Estimates, from a fitted model

ML-estimated electron effective mass [m₀]
LaErSe0.1S2.9, 0.8
Cs4PbSe2I14, 0.39
MgMn2PtS5, 1.2
As2BeGe, 0.35
Li6Mg3N4, 0.35
Cs3PbCl5, 0.9
V0.03Cd1.15In1.7Sn0.12O4, 0.23
Al2(CS2)3, 1.5
CdGa1.84Se4Ti0.16 (I-4), 0.20
AgIn5Te0.01S7.99, 0.19
Ta0.98S3F0.02, 0.64
Cd1.363Mg0.087In1.1Sn0.45O4, 0.20
Pb0.97Sn0.03S, 0.09
Zn2SiSe4, 0.23
Al0.2Lu1.8ZnSe4, 0.33
CsSe, 0.8
Sr3Al2N4, 0.40
Co0.0725Cd1.3775In1.1Sn0.45O4, 0.21
Hg4TeIr2Se6, 0.14
CaP, 0.35
Si6S, 0.37
CuCrTe2 (R3m), 1.9
CaRuTeO6, 12
Pb2GeO4, 0.56
KIn5Se8, 0.19
BiTeH, 0.20
Ba2NiO2F2, 1.8
Zn2Ge, 0.14
LuZn3GaO6, 0.31
Zn0.86Mn0.14Se, 0.20
RbAlTe2, 0.46
CdIn1.92Ga0.08S4, 0.16